ScFeCu$_2$Se$_4$ (I-42m) was studied in ML-r²SCAN and PBEsol+U, where its static dielectric constant equals 15.2.